Neural-network predictions for real and hypothetical materials (not first-principles results)

When As5 C8 Co12 in No. 187 is calculated with ML-r²SCAN, the shear modulus of elasticity is 111 GPa. We ran ML-r²SCAN+rVV10 on Br6 Ca1 Cs1 Sc1 in No. 149 and found that its shear modulus of elasticity is 5.5 GPa.